ML estimates (not simulated directly)

When Ru13Si3 (space group Amm2, orthorhombic) is calculated with ML-r2SCAN, the largest intraband plasma frequency is 3.84 eV.